Q: What does ML-DFT-r2SCAN give for the C49-TiSi2/Ga2AsP(110) metal-semiconductor junction?
A: The specific interfacial energy is 1.02 J m⁻².

Q: What does ML-DFT-r2SCAN give for the Pt5Ga3/InAlP2(001) metal-semiconductor junction?
A: The specific interfacial energy is 0.44 J m⁻².

Task: estimate the ML-DFT-r2SCAN result for the AuIn2/aluminum antimonide (110) metal-semiconductor junction.
Answer: specific interfacial energy 0.59 J m⁻²

Q: What does ML-DFT-r2SCAN give for NbPt2 on c-BN(110)?
A: The specific interfacial energy is 3.95 J m⁻².

Task: estimate the ML-DFT-r2SCAN result for the zirconium nitride/zinc telluride (001) metal-semiconductor junction.
Answer: specific interfacial energy 1.05 J m⁻²

Q: What does ML-DFT-r2SCAN give for the ZrZn2/InGaP2(001) metal-semiconductor junction?
A: The specific interfacial energy is -0.23 J m⁻².

Q: What does ML-DFT-r2SCAN give for ScCo on InGaP2(110)?
A: The specific interfacial energy is -0.57 J m⁻².

Q: What does ML-DFT-r2SCAN give for the iridium/c-BN(110) metal-semiconductor junction?
A: The specific interfacial energy is 4.37 J m⁻².